Estimates for ideal, clean interfaces

Compound, Method, Work of separation per unit area [J/m^2]
Pnnm CaBr2(010) on I41/amd HfSiO4(100), surrogate r2SCAN+rVV10, 0.7